Neither calculated nor measured, every value below is a machine-learned model's estimate of what the named method would find. Some random noise has been added.

The predicted interfacial work of separation for the interface between W(110) and LaAlO3(11-20) (rhombohedral perovskite structure) containing 7.4 atoms of C per square nanometre (remark: not checked against measurements), using ML-estimated r2SCAN, is about 1.0 J/m2.
For reference, the ML-estimated HSE06 defect-defect binding energy for the Ni_i defect and Hf at an interstitial site side by side in TiO2 (I41/amd) (remark: all defects neutral) is about -0.2 eV.
The ML-estimated r2SCAN+rVV10 value of the relaxed adhesion energy (work per area to split the interface, minimized over which surface keeps the impurity) for Zr-ended aluminium diboride-type ZrB2(0001) covered first with a sheet density of 7.7e14 O atoms per cm² and then with Ba(110) (remark: this method has passed no lab check, and failed one on pairs that react) is 1.46 J/m2.
Estimated bulk-to-interface segregation energy for an interstitial Al atom at the PdAs2 (relaxed from COD 9012346)/Si(001) interface (remark: an idealized interface) (ML-estimated r2SCAN): -2.9 eV.
Modelling C substituting for Si sitting between the ScRh3 film and the Si(110) surface (remark: an idealized interface) with ML-estimated r2SCAN, one finds that the interfacial dopant segregation energy is -1.2 eV.
The ML-estimated r2SCAN functional places the segregation energy per atom (most stable interface position minus a position inside the semiconductor) for Hf on Ge(001) with the Ga_Ge substitutional defect at the interface (remark: an idealized interface) at about -0.65 eV.
For the interface segregation energy (referenced to the dopant inside the semiconductor, negative if the best interface site attracts it) for the C-on-Si substitution at the junction of Yb (fcc) and Si(111) (remark: an idealized interface), the ML-estimated r2SCAN value is about -0.5 eV.
Here the neutral-pair binding energy (positive when the pair is more stable than its separate neutral parts) for the Sb_O substitutional defect paired with a single S atom replacing O at nearest-neighbour distance in hexagonal La2O3 is given by ML-estimated HSE06 as -0.5 eV.
